## Sc₄Zr₃O₁₂ (space group #125), temperature: 300
ML-r2SCAN results
mean lattice thermal conductivity with one isotope of each element at 300 K by the Boltzmann equation in r2SCAN: 2.47 W/(m K)

## CsGdCdTe3 (space group Cmcm), at 300 K
ML-r2SCAN+rVV10 results
isotopically pure lattice thermal conductivity: 1.00 W/(m K)

## Cu₂HgZn₂Si₂S₈ (space group #81), temperature: 300
ML-r2SCAN results
mean lattice thermal conductivity with one isotope of each element at 300 K by the Boltzmann equation in r2SCAN: 2.26 W/(m K)

## Y₃AuSnSe₇ (space group #173), at 300 kelvin
ML-r2SCAN+rVV10 results
isotopically pure lattice thermal conductivity: 0.72 W/(m K)